According to ML-r2SCAN, triclinic Ga4Cu3Au15Se9S6 [P-1, #2] (remark: without LO-TO splitting) has a maximum zone-center phonon frequency (no LO-TO splitting) of 360 1/cm.
At the ML-r2SCAN level, amorphous SiO2/HfO2 with an oxide layer of 75% Dy and 25% W (remark: a learned potential made the glass; this method failed a lab check; the HfO2 is largely crystalline) shows a Vth shift of -0.265 V.
According to ML-r²SCAN+rVV10, Ni(001) deposited on HfC(110) (remark: this method failed a lab check) has an interface separation energy of 4.70 J m-2.
According to ML-r2SCAN, a neutral C vacancy in Gd4CN3 [Pm-3m] (C-rich) has a formation energy E_f of -0.20 eV.
At the ML-r²SCAN+rVV10 level, W(110) deposited on LaAlO3(10−10) (remark: this method failed a lab check) shows an interface separation energy of 1.58 J m-2.
At the ML-HSE06 level, rhombohedral MgGa2GeN4 [R-3, #148] shows an electronic dielectric constant of 4.75.
At the ML-r2SCAN level, AlNb(PO4)2(SeO4) [Cc] shows an effective mass of electrons of 3.2 m₀.
According to ML-HSE06, orthorhombic RbEuSiS4 [P2_12_12_1, #19] has an estimated E_gap of 1.19 eV.
At the ML-r²SCAN+rVV10 level, the rhombohedral TeO3(01-12)/tetragonal Cu2ZnSnS4(100) interface, lattice match 2 (remark: this method failed a lab check) shows a work of separation per unit area of 2.14 J m-2.
At the ML-r²SCAN+U level, the Mg–Sb antisite pair in tetragonal MgSb2O6 [P4_2/mnm, #136] (charge: 0) shows a total energy change on exchanging the positions of two nearby atoms of 2.57 eV.
According to ML-r²SCAN+rVV10, orthorhombic KSmZnTe3 [Cmcm, #63] has an effective mass of electrons of 0.53 m₀.
According to ML-HSE06 + SOC, the AlGaSb (Al content 50%)/InAsSb (Sb content 6.25%) heterojunction on a (001) InP substrate (remark: this method failed a lab check) has a ΔEv (Al0.5Ga0.5Sb relative to InAs0.9375Sb0.0625) of 0.42 eV.